Learned estimates of DFT results for materials that may not exist (not calculations):

When the zirconium silicon telluride/single-layer indium monoselenide contact is calculated with ML-r²SCAN+rVV10 with HSE06 band edges (remark: this method failed a lab check), the electron barrier is 0.9 eV. We ran ML-r²SCAN on Hf3Ti5Au2N8 (Pmma) and found that its energy of formation is -1.6 eV/atom. We ran ML-r²SCAN+rVV10 on amorphous In41Si36Zn23 oxide (remark: a learned potential made the glass) and found that its formation energy is -2.2 eV/atom. When I4/mmm MoSi2(101) on Ia-3 Dy2O3(110) is calculated with ML-r²SCAN+rVV10 with HSE06 band edges (remark: this method failed a lab check; 4f levels left out), the electron barrier is 1.7 eV.